# Properties predicted by machine learning for materials that may not exist (not first-principles results)

With ML-r2SCAN meta-GGA, we obtain for Zr<sub>28</sub>Ga<sub>11</sub>As<sub>3</sub>N<sub>29</sub> (P2/c, monoclinic) a stiffness coefficient c<sub>44</sub> of 106.6 GPa.